Estimates, from a fitted model

For each compound: ML-estimated band gap [eV]; ML-estimated modulus of elasticity [GPa]; ML-estimated formation enthalpy [eV/at.]
Eu3Ag2Ge1.9Si0.1Se8 = 1.99 46.8 -1.1
Gd15Al8N25 [R-3c] = 2.54 213 -1.6
WS1.1Se0.9 = 1.84 98 -0.78
Cd3.95Hg0.05GeS6Ni0.005 = 2.48 50 -0.67
Rb2GeIn2Se6 = 2.24 27.1 -0.9
Ga3Se4 = 2.15 57 -0.9
Rb2RuBr6 = 1.49 16.0 -1.2
Gd2Cd2O5 = 3.45 120 -2.7
Cs4Zn0.5Sn3Pb0.5I12 = 1.36 19.0 -1.0
NaYSe2 = 3.23 65 -1.9
MgBiSeS2 = 1.07 61 -0.8
KSnI1.6Br1.4 = 2.12 17.9 -1.1
K2BeSeBr8 = 2.51 14.2 -1.1
CuAl0.4Y0.6Te2 = 1.02 56 -0.79
V4Zn3Ag2O14 [P2_1] = 2.18 80 -2.0
BaZnSe2 = 2.68 61 -1.6
CaZrO0.48S2.52 = 2.40 99 -2.3
LaGaWO6 [P-31c] = 3.89 151 -2.7
Sb2Te1.98S0.02Se = 0.33 49.2 -0.16
BiCuOS0.3Te0.7 = 0.50 65 -0.68
Cs0.97Na0.03GdS2 = 3.73 62 -2.1
NaHoBeF6 = 10.72 70 -3.9
Ca2FeTcO6 = 0.55 165 -2.4
Na2TiCu2S4 = 1.81 54 -1.1